# Approximate values from a learned model for known or invented materials (not first-principles results)

formula	symmetry	system	theory	remark	result
Ca4BaO5	I4	-	ML-r2SCAN	without LO-TO splitting	top zone-centre optical mode 456 cm-1
NbTiSc$_{7}$ThN$_{10}$	R$\bar{3}$m, no. 166	-	ML-r2SCAN	-	predicted band gap 0.0 eV
W$_{4}$Pt$_{2}$Sm$_{4}$TlRbO$_{24}$	C2, no. 5	-	ML-PBE0	-	ε(0) 16
CuTe(001) grown on PtSn$_{2}$(111)	-	-	ML-r2SCAN+rVV10	this method failed a lab check	work of interfacial separation 0.5 J/m^2
barium tetragermanate	P321, no. 150	-	ML-r2SCAN	-	valence-band hole effective mass 6 m_e
Ni$_{4}$TmO$_{11}$	R$\bar{3}$, no. 148	(10$\bar{1}$1) surface plane	ML-RPBE	-	RPBE adsorption energy of CO -0.8 eV
ZnSe0.875Te0.125/In0.75Ga0.25P on GaAs(110)	-	-	ML-HSE06 + spin-orbit coupling	this method failed a lab check	conduction band discontinuity ΔE$_{c}$ (positive if higher in In$_{0.75}$Ga$_{0.25}$P) -0.1 eV
BP(110)/YCuS$_{2}$(100) stack, fit 2	-	-	ML-r2SCAN+rVV10 with HSE06 band edges	-	valence band discontinuity ΔE$_{v}$ (positive if higher in BP) 0.7 eV
ScLaTeO$_{3}$F$_{4}$	C2, no. 5	-	ML-r2SCAN	-	electron effective mass m* 3 m_e
Ca$_{2}$BaP$_{2}$	P$\bar{3}$m1, no. 164	(01$\bar{1}$4) surface plane, from the bulk band edges	ML-HSE06	-	IP 3.9 eV
Cs2Cd2O3	C2/m	-	ML-r2SCAN+U	-	shear modulus 15 GPa
CaIF$_{5}$	Cm, no. 8	-	ML-PBE0	without LO-TO splitting	top zone-centre optical mode 575 cm-1
trimanganese silicide	Pm$\bar{3}$n, no. 223	(310) surface plane	ML-PBEsol	-	specific surface energy 2.8 J/m^2
Po$_{3}$SiO$_{8}$	I$\bar{4}$2m, no. 121	N atom occupying an O lattice site (N$_{\mathrm{O}}$), in the growth that favours it most	ML-r2SCAN with HSE06 band edges	further charges may be stable	formation energy ΔE$_{f}$ with the Fermi level at the center of the bandgap 3.0 eV
PdBaO$_{4}$	Cmcm, no. 63	-	ML-r2SCAN	-	bare plasma frequency ω$_{pl}$ 1.2 eV
Ta$_{5}$SiGeAs	P4mm, no. 99	(001) surface plane	ML-r2SCAN	-	work function 4.6 eV
MoSi$_{2}$N$_{4}$ monolayer/Td-MoTe$_{2}$ interface	-	-	ML-r2SCAN+rVV10 with HSE06 band edges	this method failed a lab check	E$_{c}$ − E$_{F}$ at the interface 1.0 eV
Zn$_{3}$Pt	P4$_{2}$/mnm, no. 136	(100) surface plane	ML-r2SCAN	-	work function 4.2 eV
InAcTeO$_{6}$	P$\bar{3}$1c, no. 163	-	ML-r2SCAN	-	incompressibility 127 GPa
amorphous Sr33La32Ta23As12 oxide	-	-	an ML model of a learned potential	-	ρ 5.7 g/cm^3
monocalcium gallate	Pna2$_{1}$, no. 33	(100) surface plane	ML-r2SCAN+rVV10	-	specific surface energy 1.4 J/m^2
amorphous SiO$_{2}$–HfO$_{2}$ dielectric stack incorporating a layer of Lu–Po–O with cation fractions of 50% Lu and 50% Po	-	-	ML-r2SCAN	a learned potential made the glass; this method failed a lab check; the HfO2 is largely crystalline	ΔV$_{th}$ -0.70 V
RbCrBi5AsS12	C2/m	Bi vacancy, in the growth that favours it most	ML-r2SCAN+rVV10 with HSE06 band edges	further charges may be stable	formation energy ΔE$_{f}$ with the Fermi level at the center of the bandgap 1.0 eV
InGaP$_{2}$(112) [zincblende (110)]/Sr$_{2}$Nb$_{2}$O$_{7}$(010) stack	-	-	ML-r2SCAN+rVV10 with HSE06 band edges	-	valence band discontinuity ΔE$_{v}$ (positive if higher in InGaP$_{2}$) 3.5 eV
Al$_{2}$Ca$_{3}$P$_{4}$	C2/c, no. 15	H interstitial (H$_{\mathrm{i}}$)	an ML model of the study of a defect (r2SCAN+rVV10, against HSE06's band edges)	further charges may be stable	defect formation energy at mid-gap under the most favorable growth conditions 1.2 eV
Cu$_{2}$YSbSe$_{4}$	P3m1, no. 156	Cu vacancy (V$_{\mathrm{Cu}}$)	an ML model of the study of a defect (r2SCAN, against HSE06's band edges)	further charges may be stable	defect formation energy at mid-gap under the most favorable growth conditions -0.2 eV
GaNb$_{3}$C$_{2}$	P6$_{3}$/mmc, no. 194	-	ML-r2SCAN+rVV10	-	incompressibility 223 GPa
Ca3PbSe4	R-3m	(01-15) surface	ML-r2SCAN+rVV10	-	specific surface energy 0.6 J/m^2
MoSi$_{2}$N$_{4}$ monolayer/Fe(110) interface	-	-	ML-r2SCAN+rVV10	-	work of adhesion W$_{adh}$ for rigid separation 0.4 J/m^2
Hg3Cd2Te5	P3221	-	ML-G0W0 from HSE06 with spin-orbit coupling	-	predicted band gap 1.1 eV
GeS monolayer/graphite interface	-	-	ML-r2SCAN+rVV10	-	work of adhesion W$_{adh}$ for rigid separation 0.3 J/m^2
ZnSm$_{2}$BaSe$_{5}$	I4/mcm, no. 140	-	ML-r2SCAN+rVV10	-	electron effective mass m* 0.5 m_e